Surrogate-model predictions

ML-estimated HSE06 gives the F-Si pair (F(O)–Si(O)) in bixbyite In2O3 (space group Ia-3, cubic) a binding energy (positive if they attract) (F_O(+1) + Si_O(+4) → F_O–Si_O(+5)) of -0.94 eV.

estimated HSE06 gives the Mg-Cr pair (Mg(Al)–Cr(i)) in rhombohedral perovskite LaAlO3 (remark: shallow levels aren't counted) a transition level below conduction band (-1/-2) of 0.06 eV.

ML-HSE06 predicts that the Be-vacancy pair (Be(Zr)–Va(Zr)) in monoclinic ZrO2 (remark: shallow levels aren't counted) has a transition level above valence band (-1/-2) of 1.66 eV.

ML-predicted HSE06 predicts that the Be-vacancy pair (Be(Hf)–Va(O)) in m-HfO2 has a binding energy (positive if they attract) (Be_Hf(-2) + v_O(+1) → Be_Hf–v_O(-1)) of 1.27 eV.

estimated HSE06 gives the Mo-P pair (Mo(Cd)–P(Te)) in zinc-blende CdTe (space group F-43m, cubic) a binding energy (positive if they attract) (Mo_Cd(0) + P_Te(-1) → Mo_Cd–P_Te(-1)) of 0.19 eV.

ML-predicted HSE06 predicts that Ge on Ga's site next to interstitial Li in wurtzite GaN (space group P63mc) has a binding energy (positive if they attract) (between neutral defects) of -0.47 eV.

estimated HSE06 predicts that Be on Si's site next to N on Si's site in diamond cubic Si (space group Fd-3m) has a binding energy (positive if they attract) (Fermi level at the conduction band's bottom) of 0.81 eV.

surrogate HSE06 gives the Fe-Co pair (Fe(Al)–Co(i)) in wurtzite AlN (space group P6_3mc, hexagonal) (remark: shallow levels aren't counted) a transition level below conduction band (+2/+1) of 4.08 eV.

ML-HSE06 predicts that the F-P pair (F(O)–P(O)) in antiferrodistortive SrTiO3 (remark: shallow levels aren't counted) has a transition level below conduction band (+8/+6) of 2.51 eV.

ML-estimated HSE06 predicts that the Br-Ca pair (Br(S)–Ca(Zn)) in zinc-blende ZnS (space group F-43m, cubic) (remark: shallow levels aren't counted) has a transition level above valence band (+1/-1) of 3.07 eV.

estimated HSE06 gives the Cl-Nb pair (Cl(N)–Nb(B)) in cubic BN a binding energy (positive if they attract) (Cl_N(0) + Nb_B(-1) → Cl_N–Nb_B(-1)) of 3.35 eV.

estimated HSE06 gives the Hf-Ti pair (Hf(W)–Ti(W)) in 2H-WSe2 a binding energy (positive if they attract) (Hf_W(-2) + Ti_W(-1) → Hf_W–Ti_W(-3)) of -0.77 eV.